Surrogate-model predictions:

Compound, Symmetry, Case, Functional, Remark, Result
monoclinic BeNiFeF7, "Cc, no. 9", -, ML-r2SCAN+U and HSE06, -, ε(0) 5.83
cubic CaCu2Sn, "Fm-3m, no. 225", (1 0 0) slab, ML-r²SCAN, -, electron work function 3.30 eV
"Si(111)–Ti2In5 interface, with Sb segregation", -, -, ML-r2SCAN with HSE06 band edges, this method failed a lab check, n-type Schottky barrier 0.38 eV
"In0.75Ga0.25As0.5P0.5/GaSb0.875As0.125 heterojunction, coherently strained to (001)-oriented InAs", -, -, ML-HSE06 with spin–orbit coupling, this method failed a lab check, band offset CBM(GaAs0.125Sb0.875) − CBM(In0.75Ga0.25As0.5P0.5) 0.50 eV